Learned estimates of DFT results for possibly hypothetical materials (not first-principles results):

Task: estimate the ML-r2SCAN+rVV10 result for orthorhombic TiP2S6 (110) deposited on M'-type GdTaO4 (010) (remark: this method failed a lab check).
Answer: separation work 0.28 J/m^2

Q: What does ML-DFT (r2SCAN) give for a neutral Lu vacancy in Lu3Zr2Bi3 [P63/mcm] (Lu-rich)?
A: The formation enthalpy is 1.29 eV.